Properties predicted by machine learning (not first-principles results):

Ni<sub>5</sub>RePd<sub>4</sub>Hf<sub>6</sub> (3 1 1) surface (F-43m, #216) by ML-r2SCAN+rVV10 → E<sub>surf</sub> 2.41 J m⁻²
SnHBO<sub>4</sub> (1 1 0) surface (P-4, #81) by ML-r2SCAN+rVV10 → E<sub>surf</sub> 0.94 J m⁻²
TiSnO4 (Cmmm), (110) surface by ML-r2SCAN → E<sub>surf</sub> 1.23 J m⁻²
NbMoB (1 3 0) surface (Cmcm, #63) by ML-PBEsol → E<sub>surf</sub> 3.41 J m⁻²